* RuSb in P63/mmc: ML-r2SCAN+rVV10 cohesive energy per atom 4.84 eV atom⁻¹
* Ni3IBr7 in P3m1, no. 156: ML-r2SCAN+rVV10 cohesive energy per atom 2.89 eV atom⁻¹
* GaIr3RuGe3 in R3, no. 146: ML-r2SCAN+rVV10 cohesive energy per atom 5.83 eV atom⁻¹
* Ba2GdCu3O7 in Pmmm: ML-r²SCAN cohesive energy per atom 5.11 eV atom⁻¹
* AlIrMn2 in Pm, no. 6: ML-r²SCAN cohesive energy per atom 4.82 eV atom⁻¹
* Ca2SbH in P4/nmm: ML-r2SCAN+rVV10 cohesive energy per atom 3.48 eV atom⁻¹
* Mg6YHf in R-3m, no. 166: ML-r²SCAN cohesive energy per atom 2.61 eV atom⁻¹
* WTi2C3 in C2/m, no. 12: ML-r²SCAN cohesive energy per atom 7.42 eV atom⁻¹
* Sb6S8Te21 in P31c, no. 159: ML-r2SCAN+rVV10 cohesive energy per atom 2.77 eV atom⁻¹
* Sn4Hg6Si6P12S in I-43m, no. 217: ML-r2SCAN+rVV10 cohesive energy per atom 3.32 eV atom⁻¹
* Au5Al10Mn3Mg3 in Cm, no. 8: ML-r²SCAN cohesive energy per atom 3.56 eV atom⁻¹
* Rh7NiIn6Al3 in P-6m2, no. 187: ML-r²SCAN cohesive energy per atom 4.55 eV atom⁻¹
* S6Al2C in Fm-3m, no. 225: ML-r²SCAN cohesive energy per atom 4.11 eV atom⁻¹
* Lu2Rh2O7 in Pm: ML-r²SCAN cohesive energy per atom 5.80 eV atom⁻¹
* C2H6KO6P in P21/c: ML-r2SCAN+rVV10 cohesive energy per atom 4.51 eV atom⁻¹
* Cu4VP2 in Pbcm, no. 57: ML-r2SCAN+rVV10 cohesive energy per atom 4.35 eV atom⁻¹
* IrOsCuP in F-43m, no. 216: ML-r²SCAN cohesive energy per atom 5.67 eV atom⁻¹
* GaIr4Ca2Si3 in R3m, no. 160: ML-r²SCAN cohesive energy per atom 5.85 eV atom⁻¹
* LiCl in Cmcm: ML-r2SCAN+rVV10 cohesive energy per atom 3.54 eV atom⁻¹
* Hg4Ta3As3CN in Pmm2, no. 25: ML-r²SCAN cohesive energy per atom 4.19 eV atom⁻¹
* Ni9Sr2Ca in R-3m, no. 166: ML-r²SCAN cohesive energy per atom 3.99 eV atom⁻¹
* Ta4Ge in R-3m, no. 166: ML-r²SCAN cohesive energy per atom 7.26 eV atom⁻¹
* PbZr4C2 in P63/mmc, no. 194: ML-r²SCAN cohesive energy per atom 6.58 eV atom⁻¹
* Ag2Si2Te3 in R-3m, no. 166: ML-r²SCAN cohesive energy per atom 2.99 eV atom⁻¹
* Ni2Ga2V10Th in Pnnm, no. 58: ML-r²SCAN cohesive energy per atom 4.76 eV atom⁻¹
* Sc15Ti2Fe10Ge3O20 in Cm: ML-r2SCAN+rVV10 cohesive energy per atom 6.27 eV atom⁻¹
* BaZn2As2O8 in P21/c, no. 14: ML-r2SCAN+rVV10 cohesive energy per atom 4.57 eV atom⁻¹
* Rh5Pt12Pd35Sc8 in P4/mnc, no. 128: ML-r²SCAN cohesive energy per atom 5.04 eV atom⁻¹
* Sn3Cu2La2 in Cmcm, no. 63: ML-r²SCAN cohesive energy per atom 4.24 eV atom⁻¹
* Au2KGeSe4 in I-4, no. 82: ML-r²SCAN cohesive energy per atom 3.13 eV atom⁻¹
* FrK2ScP2O8 in Cc, no. 9: ML-r²SCAN cohesive energy per atom 5.34 eV atom⁻¹
* Ca4SiAs14I3Cl2 in P213, no. 198: ML-r²SCAN cohesive energy per atom 3.28 eV atom⁻¹